Estimates, from a fitted model

# ML-estimated elastic constant C11 [GPa]; ML-estimated melting point [kelvins]
Co<sub>3</sub>O is 234 1434
Sm<sub>26</sub>In<sub>9</sub>Rh<sub>8</sub> is 89 1155
Sn<sub>0.5</sub>Al<sub>0.5</sub> is 88 628
In<sub>2</sub>CoTe<sub>4</sub> is 46.8 1000
P<sub>0.6</sub>Ge<sub>0.4</sub> is 96 1000
Ti<sub>0.98</sub>Hf<sub>0.02</sub>C<sub>1.97</sub> is 419 2530
TlFeF<sub>3</sub> is 119 1093
V<sub>0.92</sub>Pt<sub>0.08</sub> is 268 1932